Estimated by a model fitted to DFT

ML-estimated r2SCAN+rVV10 gives Au (001)/Al-terminated Ti2AlC (0001) (remark: this method has passed no lab check, and failed one on pairs that react) a separation work of 3.14 J/m^2. ML-estimated r2SCAN+rVV10 predicts that TiSi2 (010) (Cmcm) grown on VH2 (111) has an ideal work of separation (W_sep) of 2.81 J/m^2. ML-estimated r2SCAN+rVV10 gives Ti5Al2C3 (0001) grown on Ge2As2Te5 (0001) (remark: this method failed a lab check: work of separation) an ideal work of separation (W_sep) of 2.53 J/m^2. ML-estimated r2SCAN+rVV10 gives TiSi2 (010) (Fddd) grown on LiGa (110) an ideal work of separation (W_sep) of 1.76 J/m^2. ML-estimated r2SCAN+rVV10 predicts that Hf5Si3 (10-10) grown on Ru5Si3 (110) has an ideal work of separation (W_sep) of 4.87 J/m^2. ML-estimated r2SCAN+rVV10 gives Pa-3 PtAs2(110) on F-43m SiC(110) an ideal work of separation (W_sep) of 3.09 J/m^2. ML-estimated r2SCAN+rVV10 gives Pm-3m LuPd(110) on Pnma Fe3C(010) an ideal work of separation (W_sep) of 3.03 J/m^2. ML-estimated r2SCAN+rVV10 gives P42/mnm FeF2(001) on P21/c HfO2(11-1) an ideal work of separation (W_sep) of 1.48 J/m^2. ML-estimated r2SCAN+rVV10 gives Cs2P3 (001) grown on SrCaSn (100) an ideal work of separation (W_sep) of 0.5 J/m^2. ML-estimated r2SCAN+rVV10 predicts that Pn-3m SiC2N4(100) on Pa-3 MgSe2(100) has an ideal work of separation (W_sep) of 0.79 J/m^2. ML-estimated r2SCAN+rVV10 predicts that TmIn3 (110) grown on FeGa3 (101) (remark: this method failed a lab check: work of separation) has an ideal work of separation (W_sep) of 2.33 J/m^2. ML-estimated r2SCAN+rVV10 gives MgSe (100) grown on Sm2O2S (0001) an ideal work of separation (W_sep) of 0.77 J/m^2. ML-estimated r2SCAN+rVV10 predicts that PbS (111) grown on GaAs (111)B has an ideal work of separation (W_sep) of 1.19 J/m^2. ML-estimated r2SCAN+rVV10 gives BaHBr (001) grown on AgCu2PS4 (110) an ideal work of separation (W_sep) of 0.22 J/m^2. ML-estimated r2SCAN+rVV10 predicts that Mo (110) grown on VS4 (11-1) (remark: this method failed a lab check: work of separation) has an ideal work of separation (W_sep) of 3.13 J/m^2. ML-estimated r2SCAN+rVV10 gives HfC (100) grown on NdCd (111) an ideal work of separation (W_sep) of 1.9 J/m^2.